Neural-network predictions for known or invented materials (not simulated directly)

Crystal  Symmetry  Functional  Interband ε2 (1 eV)
La$_{10}$Sn$_4$C$_3$  I4/mmm  ML-r²SCAN  17.6
YbNpInNi$_2$  P-6m2  ML-r²SCAN  37.7
UCu$_2$N$_2$  P-3m1  ML-r²SCAN  13.5
LiNd2S3  Immm  ML-r²SCAN  1.86
Ni$_4$PdPt  Amm2  ML-r²SCAN  41.7
ZnBi$_5$Se$_4$  I4/m  ML-r²SCAN  27.8
Y$_4$PtSn$_8$  Pmm2  ML-r²SCAN  33.2
Y$_5$Rh$_2$In  I4/mcm  ML-r²SCAN  36.1